Estimates, from a fitted model

Columns: ML-estimated transverse sound velocity v_T [km s⁻¹]; ML-estimated compression modulus [GPa]; ML-estimated volume per atom [Å^3]; ML-estimated tensile modulus [gigapascals]; ML-estimated nanoindentation hardness [GPa]
ZrPd2: 1.94, 151, 16.81, 110, 3.25
Ca0.62Na0.38Fe2As2 (No. 139): 2.38, 67, 17.34, 80, 4.18
Rb3Os2Cl11: 1.33, 14.2, 27.3, 17, 1.07
K2Ba2GeO5: 2.35, 59, 18.16, 66, 3.57